A fitted model's guesses for materials that may not exist (not first-principles results).

We ran ML-r²SCAN+rVV10 with HSE06 band edges on P63mc MoN(10-10) on Cmcm Ta3N5(110) (remark: this method failed a lab check) and found that its n-type Schottky barrier is 0.28 eV.
When Ni₃N (0001) on a CrN (100) substrate is calculated with ML-r²SCAN+rVV10 with HSE06 band edges (remark: this method failed a lab check), the n-type Schottky barrier is 0.41 eV.
We ran ML-r²SCAN+rVV10 with HSE06 band edges on PrPt₂ (111) on a RbNdO₂ (10-14) substrate (remark: this method failed a lab check; 4f levels left out) and found that its n-type Schottky barrier is 0.93 eV.
We ran ML-r²SCAN+rVV10 with HSE06 band edges on Cr₂AlC (0001) on a BaCl₂ (100) substrate (remark: this method failed a lab check) and found that its n-type Schottky barrier is 1.85 eV.
We ran ML-r²SCAN+rVV10 with HSE06 band edges on Nb₂C (201) on a CoAl₂O₄ (100) substrate (remark: this method failed a lab check) and found that its n-type Schottky barrier is 2.63 eV.
When ZrPtGe (001) on a cubic C (111) substrate, coincidence cell 3 is calculated with ML-r²SCAN+rVV10 with HSE06 band edges (remark: this method failed a lab check), the n-type Schottky barrier is 4.19 eV.
When SmRh (110) on a Cu₂SiSe₃ (010) substrate is calculated with ML-r²SCAN+rVV10 with HSE06 band edges (remark: this method failed a lab check; 4f levels left out), the n-type Schottky barrier is 0.38 eV.
We ran ML-r²SCAN+rVV10 with HSE06 band edges on NiTe₂ (0001) on a Sr₂SnS₄ (100) substrate (remark: this method failed a lab check) and found that its n-type Schottky barrier is 2.09 eV.
We ran ML-r²SCAN+rVV10 with HSE06 band edges on P63/mmc C(0001) on Pnma GdAlO3(110) (remark: this method failed a lab check; 4f levels left out) and found that its n-type Schottky barrier is 4.12 eV.
We ran ML-r²SCAN+rVV10 with HSE06 band edges on TiAlN₂ (001) [rock salt (100)] on a Ba₃P₁₄ (011) substrate (remark: this method failed a lab check) and found that its n-type Schottky barrier is 0.63 eV.
We ran ML-r²SCAN+rVV10 with HSE06 band edges on LaZn₅ (10-10) on a La₂O₂S (0001) substrate, coincidence cell 2 (remark: this method failed a lab check) and found that its n-type Schottky barrier is 1.00 eV.
When Mo₂N (001) on a BP (110) substrate is calculated with ML-r²SCAN+rVV10 with HSE06 band edges (remark: this method failed a lab check), the n-type Schottky barrier is 1.38 eV.
When Ccce AuSn4(001) on R-3m BaSiF6(11-20) is calculated with ML-r²SCAN+rVV10 with HSE06 band edges (remark: this method failed a lab check), the n-type Schottky barrier is 4.11 eV.
We ran ML-r²SCAN+rVV10 with HSE06 band edges on Co₂MnGa (100) on an YCuS₂ (100) substrate (remark: this method failed a lab check) and found that its n-type Schottky barrier is 0.95 eV.
We ran ML-r²SCAN+rVV10 with HSE06 band edges on Fd-3m LaRh2(100) on R-3m KNdTe2(10-14) (remark: this method failed a lab check; 4f levels left out) and found that its n-type Schottky barrier is 0.45 eV.
When P42/mnm IrO2(110) on Pnma MoO3(100) is calculated with ML-r²SCAN+rVV10 with HSE06 band edges (remark: this method failed a lab check), the n-type Schottky barrier is 0.39 eV.
When R-3m HgIn(01-12) on Cmcm CaSO4(010) is calculated with ML-r²SCAN+rVV10 with HSE06 band edges (remark: this method failed a lab check), the n-type Schottky barrier is 3.56 eV.
When ThTe (100) on a Nd₂O₂Te (103) substrate is calculated with ML-r²SCAN+rVV10 with HSE06 band edges (remark: this method failed a lab check; 4f levels left out), the n-type Schottky barrier is 0.25 eV.
When Fe₃Al₂Si₄ (010) on a hexagonal BN (0001) substrate is calculated with ML-r²SCAN+rVV10 with HSE06 band edges (remark: this method failed a lab check), the n-type Schottky barrier is 2.02 eV.
We ran ML-r²SCAN+rVV10 with HSE06 band edges on P4/mmm TiAlN2(001) [rock salt (100)] on P63mc BeO(11-20) (remark: this method failed a lab check) and found that its n-type Schottky barrier is 3.68 eV.
When Ni₂Si (100) on a ZnO (0001)A substrate is calculated with ML-r²SCAN+rVV10 with HSE06 band edges (remark: this method failed a lab check), the n-type Schottky barrier is 0.18 eV.
When I4/mcm Pt3Ge(211) on R-3m MgCN2(01-12) is calculated with ML-r²SCAN+rVV10 with HSE06 band edges (remark: this method failed a lab check), the n-type Schottky barrier is 3.08 eV.
When Nb₄O₅ (100) on a Cs₂PbCl₆ (100) substrate is calculated with ML-r²SCAN+rVV10 with HSE06 band edges (remark: this method failed a lab check), the n-type Schottky barrier is 0.34 eV.
When HgIn (01-12) on an InNbO₄ (110) substrate is calculated with ML-r²SCAN+rVV10 with HSE06 band edges (remark: this method failed a lab check), the n-type Schottky barrier is 1.14 eV.